# Approximate values from a learned model for known or invented materials (not calculations)

Compound & Space group & Case & Functional & Migration barrier [eV] \\
\hline
AcInO$_3$ & Ibca & vacancy-mediated oxygen self-diffusion, ion charge: -2, path: the easiest & ML-HSE06 on a learned potential's paths & 0.53 \\
Mo$_2$O$_9$Rb$_6$ & P4$_2$/mcm & interstitial oxygen diffusion, path: the easiest & ML-HSE06 on a learned potential's paths & 0.89 \\
Fe3S4 & P63/m & S migration by the vacancy mechanism, path: the easiest & ML-r²SCAN on a learned potential's paths & 1.09 \\
BeO$_6$V$_2$ & C2 & vacancy-mediated vanadium self-diffusion, ion charge: 3, path: the easiest & ML-HSE06 on a learned potential's paths & 1.80 \\